According to ML-DFT (r2SCAN), GaAg₃SiO₅ (P1) has a static k value of 10.4.